Values estimated by a neural network for materials that may not exist (not first-principles results).

When amorphous SiMgON (22.9 at.% Si, 18.7 at.% Mg, 46.1 at.% O and 12.3 at.% N) is calculated with ML-r²SCAN (remark: a learned potential made the glass), the formation energy per atom is -2.50 eV per atom.
When a C-on-O substitution in BaAl<sub>2</sub>(P<sub>2</sub>O<sub>7</sub>)<sub>2</sub> in P-1, triclinic is calculated with ML-r2SCAN with HSE06 band edges (remark: further charges may be stable), the acceptor level (0/-) above E<sub>v</sub> is 4.13 eV.
We ran ML-r2SCAN with HSE06 band edges on Se on N's site in CuSCN in R3m (remark: further charges may be stable) and found that its donor level (+/0) above E<sub>v</sub> is 0.83 eV.
We ran ML-HSE06 on Ca<sub>5</sub>Ge<sub>3</sub>P<sub>2</sub>Pt<sub>10</sub> in R3m, rhombohedral and found that its predicted bandgap is 0.00 eV.
We ran ML-HSE06 + SOC on the junction between In<sub>0.875</sub>Ga<sub>0.125</sub>As<sub>0.625</sub>P<sub>0.375</sub> and In<sub>0.125</sub>Ga<sub>0.875</sub>As<sub>0.625</sub>Sb<sub>0.375</sub> on InP(001) (remark: this method failed a lab check) and found that its conduction band step from the first layer to the second layer is 0.28 eV.
We ran ML-r2SCAN+rVV10 with HSE06 band edges on a cubic C(111)/orthorhombic LaScO<sub>3</sub>(001) heterostructure and found that its valence band step from the substrate to the film is 2.08 eV.
We ran ML-r2SCAN+rVV10 on LiAuUSe3 in Cmcm and found that its hole effective mass is 2.62 m_0.
When a-HfO<sub>2</sub> with a Re overlayer is calculated with ML-r²SCAN (remark: a learned potential made the glass), the W<sub>sep</sub> (unrelaxed) is 2.69 J/m2.
When the junction between In<sub>0.375</sub>Al<sub>0.5</sub>Ga<sub>0.125</sub>N and Al<sub>0.25</sub>Ga<sub>0.75</sub>N on GaN(0001) is calculated with ML-HSE06 + SOC (remark: this method failed a lab check), the valence band step from the second layer to the first layer is 0.34 eV.
We ran ML-r2SCAN+D4 on Cs<sub>2</sub>Ac<sub>3</sub>Be<sub>3</sub>SiC<sub>18</sub> in I-4m2, tetragonal and found that its predicted bandgap is 0.00 eV.
When amorphous PAlON (18.8 at.% P, 17.3 at.% Al, 46 at.% O and 17.9 at.% N) is calculated with ML-r2SCAN+rVV10 (remark: a learned potential made the glass), the elastic modulus is 123 GPa.
We ran ML-r2SCAN on a learned potential's paths on Ge vacancy (V<sub>Ge</sub>) diffusion in TiGe in Pnma, orthorhombic (path: the easiest) and found that its activation barrier for hopping is 0.61 eV.
We ran ML-r2SCAN+rVV10 on Pm-3m Cu3Au(111) on C2/c BeP2(110) (remark: this method failed a lab check) and found that its work per unit area to separate the interface into two free surfaces is 1.73 J/m2.
When Ni<sub>5</sub>Ga<sub>2</sub>Ge in I4/mmm, tetragonal is calculated with ML-r²SCAN, the ΔE<sub>f</sub> is -0.28 eV per atom.
When low-temperature 2H-BaMnO<sub>3</sub> (temperature: 300) is calculated with ML-r²SCAN, the isotopically pure average lattice thermal conductivity at 300 K (r2SCAN, BTE) is 11.2 W m⁻¹ K⁻¹.
We ran ML-HSE06, on the structure from r2SCAN+rVV10 on Al<sub>2</sub>Bi<sub>4</sub>Pb<sub>6</sub>O<sub>21</sub> in C2/m, monoclinic and found that its ion-clamped dielectric constant from the HSE06 hybrid functional is 5.59.